Read every value below as a machine-learned estimate of what the stated method would give, not as a calculation or measurement. Some random noise has been added.

Next is the 1NN complex of Ti on the Al sublattice with Au on the Al sublattice in α-Al2O3 (remark: all defects neutral), where surrogate HSE06 puts the pairwise binding energy at about 5.9 eV.
With surrogate HSE06, the neutral complex binding energy for the first-neighbour pair formed by the Co_i defect and interstitial Au in rutile GeO2 is about 1.27 eV.
When an interface between Ir2Si (Co2Si type) and Si(111) containing a single P atom replacing Si (remark: an idealized interface) is treated with surrogate r2SCAN, the interfacial segregation energy is -1.0 eV.
With the surrogate HSE06 functional, the pair dissociation energy (energy needed to split the neutral pair into isolated neutral defects) for the In monovacancy and Ru at a site normally held by In in adjacent positions in the zinc-blende InP lattice works out to 0.5 eV.
In this work, the total complex binding energy (summed formation energies of the neutral constituents minus that of the neutral cluster) for a vacancy whose nearest neighbours include two C and one Te in silicon at the surrogate HSE06 level is 4.0 eV.
In the surrogate HSE06 description of an extra Ag atom between lattice sites held at a vacant site bordered by one P in substitutional positions in Si (Fd-3m), the trapping energy (energy released when the neutral cluster binds one more neutral interstitial) is 4.38 eV.
Checked the surrogate HSE06 binding energy (cost of moving the two defects far apart, all species neutral) for Zn at an interstitial site and W on a host lattice site on neighbouring sites in silicon and got 1.45 eV.
Using surrogate HSE06, we find that the neutral-state binding energy for the N_Ge substitutional defect immediately neighbouring one C atom in place of a host Si atom in SiGe is about 0.8 eV.
Our surrogate HSE06 estimate of the association energy (energy released on pairing, with all species neutral) for the defect formed when the Zn monovacancy captures O at an interstitial site in ZnTe (F-43m) is 1.0 eV.
Method: surrogate r2SCAN; property: relaxed work of separation (impurity left on the energetically preferred surface); structure: V(110) in contact with rutile-type TiO2(100) across an interface containing 12.3 atoms of P per square nanometre (remark: not checked against measurements); value: 0.0 J/m².
Surrogate HSE06 binding energy (separated minus paired, all defects neutral) for an interstitial Ru atom immediately neighbouring substitutional F on the Te site in zinc-blende CdTe: 1.00 eV.
Q: What is the surrogate HSE06 neutral-pair binding energy (positive when the pair is more stable than its separate neutral parts) for one Cr atom in an interstitial position next to one H atom in place of a host S atom in ZnS (F-43m)? A: about 2.7 eV.
For a layer of Sb(0001) on a substrate of Ta2O5(100) (B-type pentoxide structure) with Cl at a dose of 6.6e14 cm^-2 sandwiched between them (remark: not checked against measurements), we find the surrogate r2SCAN work of separation to be 0.1 J/m2.
Note that the surrogate r2SCAN+rVV10 relaxed film-substrate work of separation for Al(111) deposited over 0.67 ML of Ti on V-ended aluminium diboride-type VB2(0001) (remark: this method has passed no lab check, and failed one on pairs that react) is about 4.3 J/m2.
Modelling anatase TiO2 with one Re atom in place of a host Ti atom sitting right next to B at a site normally held by Ti with surrogate HSE06, one finds that the pair binding energy (energy of the isolated neutral defects minus that of the neutral pair) is about 1.8 eV.
According to surrogate HSE06, the pairwise binding energy for Ge (Fd-3m) containing Zr occupying one Ge site and As on the Ge sublattice as nearest neighbours (remark: all defects neutral) equals about 1.2 eV.
With surrogate r2SCAN, the bulk-to-interface segregation energy for a single C atom replacing Si at the plane of contact between amorphous Zr0.9Y0.1O1.95 and Si(001) (remark: an idealized interface; a learned potential made the glass) is about -1.7 eV.
Here the sequential binding energy (energy with which the preformed neutral cluster holds one further neutral interstitial) for the dopant-decorated vacancy P2V in silicon with an extra Zn atom between lattice sites attached is given by surrogate HSE06 as 5.1 eV.
